* tetragonal BInSb$_{2}$ in I$\bar{4}$2d: ML-r2SCAN+rVV10 and r2SCAN largest longitudinal d 0.9 pC/N
* triclinic dysprosium niobium oxide Dy$_{11}$Nb$_{3}$O$_{24}$ in P1: ML-r²SCAN largest longitudinal d 7.7 pC/N
* BaCu2SnSeS3 in P1: ML-r2SCAN+rVV10 and r2SCAN largest longitudinal d 8.4 pC/N
* orthorhombic Ag$_{2}$PoS$_{2}$Si in Imm2: ML-r2SCAN+rVV10 and r2SCAN largest longitudinal d 10.6 pC/N
* hexagonal barium lead manganese oxide BaPb$_{3}$Mn$_{4}$O$_{12}$ in P$\bar{6}$m2: ML-r2SCAN+U and HSE06 largest longitudinal d 4.1 pC/N
* Ag2In2Se3O in C2: ML-r2SCAN+rVV10 and r2SCAN largest longitudinal d 14.4 pC/N
* monoclinic lithium cobalt fluoride Li$_{3}$Co$_{2}$F$_{7}$ in C2: ML-r2SCAN+U and HSE06 largest longitudinal d 0.9 pC/N
* Bi4PdRu2SO13 in Imm2: ML-r2SCAN+rVV10 and r2SCAN largest longitudinal d 21.4 pC/N
* Ni8ScB15O32 in P1: ML-r2SCAN+U and HSE06 largest longitudinal d 1.4 pC/N
* tetragonal silver cadmium bromide Ag$_{2}$CdBr$_{4}$ in P$\bar{4}$2m: ML-r2SCAN+rVV10 and r2SCAN largest longitudinal d 22.8 pC/N
* orthorhombic As$_{3}$Bi$_{12}$O$_{28}$P in Imm2: ML-r²SCAN largest longitudinal d 20.3 pC/N
* orthorhombic BeH$_{12}$N$_{6}$Na$_{4}$ in P2$_{1}$2$_{1}$2$_{1}$: ML-r²SCAN largest longitudinal d 0.8 pC/N
* orthorhombic As$_{2}$O$_{6}$S in P2$_{1}$2$_{1}$2: ML-r2SCAN+rVV10 and r2SCAN largest longitudinal d 3.7 pC/N
* triclinic BaS$_{3}$SeSi$_{2}$Sn in P1: ML-r2SCAN+rVV10 and r2SCAN largest longitudinal d 16.9 pC/N
* orthorhombic B$_{5}$F$_{3}$O$_{7}$Sr in Cmc2$_{1}$: ML-r²SCAN largest longitudinal d 5.5 pC/N
* tetragonal Ga$_{4}$GeSe$_{2}$Sn in I$\bar{4}$2d: ML-r²SCAN largest longitudinal d 5.5 pC/N
* tetragonal europium manganese gadolinium oxide Eu$_{2}$MnGd$_{2}$O$_{7}$ in P$\bar{4}$2$_{1}$m: ML-PBEsol+U largest longitudinal d 1.3 pC/N
* tetragonal gallium aluminum antimonide Ga$_{2}$AlSb$_{3}$ in I$\bar{4}$m2: ML-r2SCAN+rVV10 and r2SCAN largest longitudinal d 2.3 pC/N
* monoclinic BeGePSb in Cc: ML-r²SCAN largest longitudinal d 1.5 pC/N
* tetragonal Zr2Pd2AlBi in I-42d: ML-r²SCAN largest longitudinal d 0.8 pC/N
* trigonal lanthanum titanium osmium oxide La$_{7}$Ti$_{4}$OsO$_{21}$ in P3c1: ML-r2SCAN+U and HSE06 largest longitudinal d 14.3 pC/N
* tetragonal yttrium lanthanum oxide Y$_{11}$La$_{3}$O$_{24}$ in P4$_{2}$mc: ML-r²SCAN largest longitudinal d 3.8 pC/N
* rhombohedral Hf-Zr-Rh-Sn compound HfZrRh$_{2}$Sn$_{2}$ in R3m: ML-r²SCAN largest longitudinal d 2.9 pC/N
* BSbSe2S2 in P1: ML-r2SCAN+rVV10 and r2SCAN largest longitudinal d 9.0 pC/N
* AgSr3Be3(BO3)3F4 in R3m: ML-r²SCAN largest longitudinal d 7.9 pC/N
* tetragonal indium scandium vanadium oxide InScV$_{2}$O$_{8}$ in I$\bar{4}$m2: ML-r²SCAN largest longitudinal d 1.1 pC/N
* monoclinic strontium gallium oxide SrGa$_{2}$O$_{4}$ in P2$_{1}$: ML-r²SCAN largest longitudinal d 10.7 pC/N
* hexagonal ClO$_{6}$PbRb in P6$_{3}$22: ML-r²SCAN largest longitudinal d 0.6 pC/N
* tetragonal AlBCu$_{2}$S$_{4}$ in I$\bar{4}$: ML-r²SCAN largest longitudinal d 1.3 pC/N
* orthorhombic H$_{12}$Li$_{4}$MgN$_{6}$ in C222$_{1}$: ML-r²SCAN largest longitudinal d 0.0 pC/N
* tetragonal silver niobium vanadium selenide Ag$_{6}$NbVSe$_{8}$ in P$\bar{4}$m2: ML-r2SCAN+rVV10 and r2SCAN largest longitudinal d 8.3 pC/N